{"compound": "GaSe4SrY", "space_group": "P2_1/m, monoclinic", "method": "ML-r²SCAN+rVV10", "E_form [eV atom⁻¹]": -1.70}